# Output of a DFT surrogate (not simulated directly)

ML-r²SCAN run on ZrBa4N4 (P-1) finished: incompressibility = 57 GPa